Neural-network predictions (not first-principles results).

ML-HSE06+SOC run on In0.1875Al0.125Ga0.6875As/CdS heterojunction on a (001) GaAs substrate (remark: this method failed a lab check) finished: hole barrier from the first layer into the second = 1.36 eV